The following values are all machine-learning estimates of the named functional's results, rather than calculations or measurements. Some random noise has been added.

The table lists the ML-estimated HSE06 association energy for neutral defects (positive = bound) for the Vac_O-Pd_Sn associate in α-SnO (P4/nmm) as about 2.0 eV.
In this work, the binding energy (drop in energy from two distant neutral defects to one neutral pair) for an added zirconium atom on top of the layer with lithium substituting for Mo as its nearest neighbour in MoSe2 monolayer at the ML-estimated HSE06 level is 5.3 eV.
With exchange and correlation described by ML-estimated HSE06, the binding energy (positive if they attract) (between neutral defects) for Zn in an interstitial position complexed with a Se substitutional on O (Zn_i–Se_O) in ordered Hf0.5Zr0.5O2 (Pc, modeled as an ordered alloy) is 0.48 eV.
For the complex binding energy for neutral pair from neutral constituents (positive means attraction) for a nearest-neighbor As_O–Cᵢ pair in alpha-quartz silicon(IV) oxide (P3₂21), the ML-estimated HSE06 value is about 2.4 eV.
Here the Eb (neutral pair from neutral constituents, positive means attraction) for the Ptᵢ–F_P center in InP (indium monophosphide) is given by ML-estimated HSE06 as 2.2 eV.
Entry for an Au–Mg defect pair (Au_i–Mg_Si) in beta-Si3N4: ML-estimated HSE06 binding energy (positive if they attract) (between neutral defects) = 1.9 eV.
The value we adopt for the ML-estimated HSE06 binding energy (positive if they attract) (between neutral defects) of the complex formed by sodium at an interstitial site and hafnium at an interstitial site in α-SnO (P4/nmm) is about 0.78 eV.
ML-estimated HSE06 | titanium substituting for zinc paired with interstitial zirconium in zinc telluride (ZnTe) | E_b (neutral defects, energy cost of separating the pair) | 1.3 eV
For Cu on Zr's site next to interstitial Au in ZrSiO4 (I41/amd), the ML-estimated HSE06 binding energy (neutral pair from neutral constituents, positive = bound) is 4.69 eV.
